Fm-3m SrS(100) on I41md ZrAs(001); ML-r²SCAN+rVV10 (remark: this method failed a lab check); work of separation 1.30 J/m²
CoGa(110)/B13C2(0001) stack, coincidence cell 2; ML-r²SCAN+rVV10 (remark: this method failed a lab check); work of separation 3.57 J/m²